Machine-learning estimates for materials that may not exist (not first-principles results):

[ML-r2SCAN with hybrid band edges] AlGaAs₂ with an a-Al₂Si₂O₇ overlayer (remark: a learned potential made the glass; this method failed a lab check): conduction band offset (Al₂Si₂O₇ relative to AlGaAs₂) = 2.29 eV